Surrogate-model predictions

Q: What does ML-r2SCAN+rVV10 give for HfC(100) (Fm-3m)/V3Ge(110) (Pm-3n)?
A: The work of separation is 3.59 J m⁻².

Task: estimate the ML-r2SCAN+rVV10 result for I4/mmm In(101) on Pnma LaGaO3(110) (remark: this method failed a lab check: work of separation).
Answer: work of separation 0.76 J m⁻²